Formula & Symmetry & System & Theory & Remark & Result \\
\hline
ThP12OsRu3 & Cc & at 300 K & ML-DFT-r2SCAN & - & isotopically pure lattice thermal conductivity 9.6 W/(m K) \\
thulium cadmium silicide (TmCd$_2$Si$_2$) & I4/mmm & - & ML-DFT-r2SCAN & - & plasma frequency 4.87 eV \\
LaV3O9 & P21/m & Zr on V's site & an ML model of the study of a defect (r2SCAN, against HSE06's band edges) & further charges may be stable & defect's formation energy in mid-gap, under the growth that favours it 2.51 eV \\
Bi3Tl on amorphous Al2O3 & - & - & ML-DFT-r2SCAN & a learned potential made the glass & unrelaxed work of separation 0.26 J/m² \\